Within ML-r2SCAN+rVV10 with HSE06 band edges, an arsenic atom occupying a tin lattice site (As$_\text{Sn}$) in tin diselenide [P2$_1$/c] (remark: further charges may be stable) is found to have a charge-state transition level (+/0) referenced to the VBM of 1.04 eV.
Within ML-r2SCAN+rVV10, CsSr3Ca3Mg3Sb4As3 [Ibam] (remark: without LO-TO splitting) is found to have a highest Γ-point phonon frequency of 307 cm^-1.
Within ML-r2SCAN+rVV10, the Ga (010)/LiGaO$_2$ (010) interface (remark: this method failed a lab check) is found to have a W$_{sep}$ of 1.27 J/m².
BiMgInS$_4$ [Imma] was studied in ML-DFT-r2SCAN (remark: without LO-TO splitting), where its highest Γ-point phonon frequency equals 333 cm^-1.
a MoV$_5$C$_4$(20-1) slab [C2/m] was studied in ML-DFT-r2SCAN, where its work function φ equals 3.92 eV.
a film of Sr (10-10) on As$_2$Se$_3$ (010) was studied in ML-r2SCAN+rVV10 (remark: this method failed a lab check), where its W$_{sep}$ equals 2.44 J/m².
Within ML-HSE06 + spin-orbit coupling, the interface of MgSe$_{0.375}$Te$_{0.625}$ with Cd$_{0.1875}$Mg$_{0.8125}$Te (substrate: In$_{0.5}$Ga$_{0.5}$Sb(001)) (remark: this method failed a lab check) is found to have a barrier height for holes going from MgSe$_{0.375}$Te$_{0.625}$ to Cd$_{0.1875}$Mg$_{0.8125}$Te of -0.32 eV.
Oxygen vacancy diffusion in copper metasilicate [Pbcm] (ion charge: -2, path: the easiest) was studied in ML-HSE06 on a learned potential's paths, where its migration barrier equals 0.96 eV.